According to ML-r²SCAN, a (012) slab of EuLi₂Se₆Br₆ in Pmmm, no. 47 has an E_vac − E_VBM of 5.4 eV.

At the ML-r²SCAN level, a (011) slab of bismuth orthovanadate in P2₁/c, no. 14 shows an E_vac − E_VBM of 7.4 eV.

At the ML-r²SCAN+U level, a (100) slab of Cr₂O₅Te in P2₁/c, no. 14 shows an E_vac − E_VBM of 5.2 eV.

At the ML-r²SCAN+rVV10 level, a (110) slab of strontium gallium tin hydride (SrGaSnH) in Cmce, no. 64 shows an E_vac − E_VBM of 4.0 eV.

According to ML-r²SCAN+U, the (001) surface of Hf2TiO6 in Pnma has an E_vac − E_VBM of 7.4 eV.

According to ML-r²SCAN, the (100) surface of NiGa2O4 in Pna21 has an E_vac − E_VBM of 5.8 eV.

According to ML-r²SCAN, a (001) slab of cesium mercury aluminum telluride (CsHgAlTe₃) in C2/c, no. 15 has an E_vac − E_VBM of 4.6 eV.

At the ML-r²SCAN+rVV10 level, the (01-12) surface of HfSiMoP4S7 in R3 shows an E_vac − E_VBM of 5.5 eV.

According to ML-r²SCAN, a (101̄0) slab of Ni₂ScPN₄ in P3₁21, no. 152 has an E_vac − E_VBM of 4.6 eV.

According to ML-r²SCAN+rVV10, a (110) slab of C₈H₁₂N₂S₄ in P2₁/c, no. 14 has an E_vac − E_VBM of 5.3 eV.

At the ML-r²SCAN+rVV10 level, a (111) slab of Tl₂SHCl in P2₁/m, no. 11 shows an E_vac − E_VBM of 5.2 eV.

According to ML-r²SCAN, a (101) slab of GaGe₂TaO₈ in Pc, no. 7 has an E_vac − E_VBM of 7.9 eV.

According to ML-r²SCAN+rVV10, a (311) slab of magnesium zinc telluride (Mg₂Zn₃Te₅) in C2, no. 5 has an E_vac − E_VBM of 5.7 eV.

According to ML-r²SCAN, a (101̄1) slab of tin niobium oxide (SnNb₃O₆) in R3̄, no. 148 has an E_vac − E_VBM of 4.6 eV.

At the ML-r²SCAN+rVV10 level, a (0001) slab of Ga₆Sb₄Se₁₅ in P3̄, no. 147 shows an E_vac − E_VBM of 5.6 eV.

According to ML-r²SCAN+rVV10, the (001) surface of (H3O)2TeF6 in P41212 has an E_vac − E_VBM of 8.4 eV.